Surrogate-model predictions

N on B's site next to Nb on B's site in h-BN (P63/mmc) was studied in surrogate HSE06 hybrid DFT, where its E_bind (energy cost of separating the pair) for (N(B)–Nb(B))^{•} from N(B)^{×} + Nb(B)^{•} equals 1.38 eV. Within surrogate HSE06 hybrid DFT, Be on Ga's site next to Sr on Ga's site in InGaZnO4 (P2/m) (an ordered alloy) is found to have an E_bind (energy cost of separating the pair) for (Be(Ga)–Sr(Ga))^{×} from Be(Ga)^{×} + Sr(Ga)^{×} of 1.12 eV. Within surrogate HSE06 hybrid DFT, the Ti(Al)-Ni(i) associate in corundum (Al2O3) (remark: shallow levels aren't counted) is found to have a (3+/2+) defect level above the top of the valence band of 2.2 eV. Within estimated HSE06 hybrid DFT, the Mg(In)-Sr(Ga) associate in CuAu-I ordered InGaAs2 (P-4m2, no. 115) (alloy with ordered site occupancy) (remark: shallow levels aren't counted) is found to have a (-/2-) defect level above the top of the valence band of 0.42 eV. Within ML-HSE06 hybrid DFT, the Al(Si)-Be(Si) associate in quartz (SiO2) (P3_221, no. 154) is found to have an E_bind (energy cost of separating the pair) for (Al(Si)–Be(Si))′′ from Al(Si)′ + Be(Si)′ of -0.33 eV. Within ML-r2SCAN meta-GGA, vacancy-assisted diffusion of substitutional beryllium on hafnium sites in monoclinic HfO2 (q = -6) is found to have a migration barrier of 1.85 eV. The Cl(O)-Mn(i) associate in monoclinic Ga2O3 was studied in ML-predicted HSE06 hybrid DFT (remark: shallow levels aren't counted), where its (4+/3+) defect level above the top of the valence band equals 1.07 eV. Sn migration by the vacancy mechanism in SiC (F-43m) (3C, on C's site, paired with a vacancy of C, charge 0) was studied in ML-predicted r2SCAN meta-GGA, where its migration barrier equals 6.42 eV. C on Si's site next to Ta on Si's site in β-Si3N4 (P63/m) was studied in ML-predicted HSE06 hybrid DFT, where its E_bind (energy cost of separating the pair) for E_F at the VBM equals 0.27 eV. The Nb(Ga)-N(i) associate in GaN was studied in estimated HSE06 hybrid DFT, where its E_bind (energy cost of separating the pair) for (Nb(Ga)–N(i))′ from Nb(Ga)^{×} + N(i)′ equals 1.52 eV. Within estimated HSE06 hybrid DFT, vacancy-assisted diffusion of substitutional iron on germanium sites in Ge (q = 0) is found to have a migration barrier of 0.98 eV. The Ni(Al)-Sn(Al) associate in AlAs was studied in ML-predicted HSE06 hybrid DFT (remark: shallow levels aren't counted), where its (+/0) defect level below the bottom of the conduction band equals 1.78 eV. F on O's site next to Y on Hf's site in HfSiO4 (I41/amd) was studied in estimated HSE06 hybrid DFT, where its E_bind (energy cost of separating the pair) for (F(O)–Y(Hf))′′ from F(O)′ + Y(Hf)′ equals -0.22 eV. The C(Ga)-Ti(Ga) associate in GaAs was studied in surrogate HSE06 hybrid DFT, where its E_bind (energy cost of separating the pair) for (C(Ga)–Ti(Ga))^{•} from C(Ga)^{•} + Ti(Ga)^{×} equals 0.14 eV. Cu on W's site next to N on Se's site in 2H-WSe2 (P63/mmc) was studied in ML-predicted HSE06 hybrid DFT (remark: shallow levels aren't counted), where its (2-/3-) defect level above the top of the valence band equals 1.26 eV. The Mg(La)-Mn(i) associate in rhombohedral LaAlO3 (R-3c, no. 167) was studied in surrogate HSE06 hybrid DFT, where its E_bind (energy cost of separating the pair) for (Mg(La)–Mn(i))^{•••} from Mg(La)′ + Mn(i)^{••••} equals 2.02 eV. Within ML-HSE06 hybrid DFT, Ga on Sc's site next to interstitial Cu in cubic Sc2O3 (Ia-3) is found to have an E_bind (energy cost of separating the pair) for E_F at midgap of 0.43 eV. Cu on Zn's site next to Mo on Zn's site in wurtzite ZnO (P63mc) was studied in estimated HSE06 hybrid DFT (remark: shallow levels aren't counted), where its (3+/2+) defect level above the top of the valence band equals 0.84 eV. The Mg(Al)-N(i) associate in AlN was studied in ML-predicted HSE06 hybrid DFT, where its E_bind (energy cost of separating the pair) for (Mg(Al)–N(i))^{•} from Mg(Al)^{×} + N(i)^{•} equals 1.46 eV. Within ML-HSE06 hybrid DFT, Cu on Zr's site next to interstitial O in HfZrO4 (Pc) (an ordered alloy) (remark: shallow levels aren't counted) is found to have a (-/2-) defect level above the top of the valence band of 2.06 eV. Vacancy-assisted diffusion of substitutional selenium on oxygen sites in rutile TiO2 (q = 0) was studied in surrogate HSE06 hybrid DFT, where its migration barrier equals 2.78 eV. Within ML-estimated HSE06 hybrid DFT, the Fe(i)-O(i) associate in baddeleyite (ZrO2) (remark: shallow levels aren't counted) is found to have a (+/0) defect level below the bottom of the conduction band of 3.05 eV. Diffusion of interstitial arsenic in zinc-blende ZnS (q = +1) was studied in ML-estimated HSE06 hybrid DFT, where its migration barrier equals 0.86 eV. Mg on C's site next to Y on C's site in C (Fd-3m) was studied in ML-HSE06 hybrid DFT, where its E_bind (energy cost of separating the pair) for (Mg(C)–Y(C))′′ from Mg(C)′ + Y(C)′ equals 3.03 eV.